Neural-network predictions:

an ML model of a dielectric-dependent hybrid + SOC predicts that the PbZrO3/KSbO3 heterojunction, (001) orientation, at the in-plane lattice constant of SrTiO3 (remark: this method failed a lab check) has a barrier height for electrons going from PbZrO3 to KSbO3 of -3.01 eV. an ML model of a dielectric-dependent hybrid + SOC predicts that the Sr0.5Ca0.5Zr0.75Sn0.25O3/Ba0.5Sr0.5Hf0.75Ti0.25O3 heterojunction, (001) orientation, at the in-plane lattice constant of Ca0.5Pb0.5HfO3 (remark: this method failed a lab check) has a barrier height for electrons going from Sr0.5Ca0.5Zr0.75Sn0.25O3 to Ba0.5Sr0.5Hf0.75Ti0.25O3 of -1.45 eV. an ML model of a dielectric-dependent hybrid + SOC gives the β-Ga2O3/β-(AlxIn1−x)2O3 (x = 0.75) heterojunction, (001) orientation, at the in-plane lattice constant of β-Ga2O3 (remark: this method failed a lab check) a barrier height for electrons going from β-Ga2O3 to β-Al1.5In0.5O3 of 0.80 eV. an ML model of a dielectric-dependent hybrid + SOC predicts that the CaSnO3/NaSbO3 heterojunction, (001) orientation, at the in-plane lattice constant of CaZr0.75Hf0.25O3 (remark: this method failed a lab check) has a barrier height for electrons going from CaSnO3 to NaSbO3 of -1.77 eV. an ML model of a dielectric-dependent hybrid + SOC predicts that the AgNbO3/SrZrxSn1−xO3 (x = 0.5) heterojunction, (001) orientation, at the in-plane lattice constant of Ba0.5Pb0.5TiO3 (remark: this method failed a lab check) has a barrier height for electrons going from AgNbO3 to SrZr0.5Sn0.5O3 of 3.20 eV. an ML model of a dielectric-dependent hybrid + SOC gives the β-Al1.25In0.5Ga0.25O3/β-(AlxGa1−x)2O3 (x = 0.625) heterojunction, (010) orientation, at the in-plane lattice constant of β-Al0.75Ga1.25O3 (remark: this method failed a lab check) a barrier height for electrons going from β-Al1.25In0.5Ga0.25O3 to β-Al1.25Ga0.75O3 of 1.04 eV. an ML model of a dielectric-dependent hybrid + SOC gives the β-(AlxGa1−x)2O3 (x = 0.25)/β-Al1.25In0.25Ga0.5O3 heterojunction, (010) orientation, at the in-plane lattice constant of β-Al1.5In0.25Ga0.25O3 (remark: this method failed a lab check) a barrier height for electrons going from β-Al0.5Ga1.5O3 to β-Al1.25In0.25Ga0.5O3 of 0.23 eV. an ML model of a dielectric-dependent hybrid + SOC gives the YxBi1−xInO3 (x = 0.5)/KTaO3 heterojunction, (001) orientation, at the in-plane lattice constant of Ba0.5Sr0.5TiO3 (remark: this method failed a lab check) a barrier height for electrons going from Y0.5Bi0.5InO3 to KTaO3 of -1.32 eV.